Predictions of a model fitted to DFT for possibly hypothetical materials

Formula, Space group, System, Theory, HSE06-calculated oxygen adsorption energy ΔE_O [eV]
EuAu4Cd2 intermetallic, I4/mmm, (112)-oriented surface, an ML model of the study of adsorption in HSE06 (starting from r2SCAN's structures), 0.9